Machine-learning estimates, not calculations

1. P63/mmc Cd(0001) on P41212 SiO2(001): ML-r2SCAN+rVV10 (remark: this method failed a lab check: work of separation) ideal work of separation 0.78 J/m2
2. Fm-3m NaBr(100) on F-43m VFeSb(110): ML-r2SCAN+rVV10 ideal work of separation 0.49 J/m2
3. Immm V3B4(001) on P63/mmc PtSn(10-10): ML-r2SCAN+rVV10 ideal work of separation 2.94 J/m2
4. P4/mbm Mo3B2(100) on Im-3m Ra(110): ML-r2SCAN+rVV10 ideal work of separation 1.75 J/m2
5. trigonal HfTe₂(0001) with a hexagonal Ti₃Se₄(101̄0) overlayer: ML-r2SCAN+rVV10 ideal work of separation 0.82 J/m2
6. hexagonal CdS(112̄0) with an orthorhombic Sr₂Si(100) overlayer: ML-r2SCAN+rVV10 ideal work of separation 1.56 J/m2
7. cubic CsBr(100) with a hexagonal InGaO₃(112̄0) overlayer: ML-r2SCAN+rVV10 ideal work of separation 0.5 J/m2
8. orthorhombic CoGe₂(111) with a hexagonal Cd(0001) overlayer: ML-r2SCAN+rVV10 ideal work of separation 1.22 J/m2